## a-Si0.6Sn0.4O2/MoS2 monolayer insulator-semiconductor interface
ML-r2SCAN with hybrid band edges results
remark: a learned potential made the glass; this method failed a lab check
CBO (barrier for electrons): 0.38 eV